Machine-learning estimates, not calculations

Compound, Theory, Remark, Work of separation [J/m^2]
TaIr3(100) [Pm-3m] with a Zr5Al3C(10-10) [P63/mcm] overlayer, ML-estimated r2SCAN+rVV10, -, 5.6
C2/c Cu6Sn5(100) on Ama2 Sr2GeSe4(010), ML-estimated r2SCAN+rVV10, this method failed a lab check: work of separation, 0.8
Pm-3m TmTl(110) on Fd-3m YRh2(111), ML-estimated r2SCAN+rVV10, -, 2.8
CaCN2(01-12) [R-3m] with an Er2O2Se(01-11) [P-3m1] overlayer, ML-estimated r2SCAN+rVV10, -, 0.7
BiO2(100) [C2/c] with a Ba3SiO5(110) [I4/mcm] overlayer, ML-estimated r2SCAN+rVV10, -, 1.5
P6/mmm HfB2(10-11) on Pnma IrGe(011), ML-estimated r2SCAN+rVV10, -, 3
I4/mmm TiAl3(112) on Pnma Ru4Si3(001), ML-estimated r2SCAN+rVV10, -, 3.9
LaMg3(100) [Fm-3m] with an In(001) [I4/mmm] overlayer, ML-estimated r2SCAN+rVV10, -, 1.9
Al2O3(11-23) [R-3c] with a NbGe2(10-11) [P6222] overlayer, ML-estimated r2SCAN+rVV10, this method failed a lab check: work of separation, 1.6
PrMg2(111) [Fd-3m] with a Sc3InN(111) [Pm-3m] overlayer, ML-estimated r2SCAN+rVV10, -, 2.4
F-43m InP(100) on Fm-3m Li2S(110), ML-estimated r2SCAN+rVV10, -, 0.6
Ga(010) bonded to SrMoO4(001), ML-estimated r2SCAN+rVV10, this method failed a lab check: a work of adhesion's change between two substrates, 0.3
Ta2B(211) [I4/mcm] with a PdHg(101) [P4/mmm] overlayer, ML-estimated r2SCAN+rVV10, -, 3.1
I4/mcm Mo2B(001) on Pnma ZrPtGe(101), ML-estimated r2SCAN+rVV10, -, 4.2
I41/amd Sn(110) on P63/mmc Ru(10-11), ML-estimated r2SCAN+rVV10, -, 3.2
In(001) [I4/mmm] with a PtTe(0001) [R-3m] overlayer, ML-estimated r2SCAN+rVV10, -, 0.7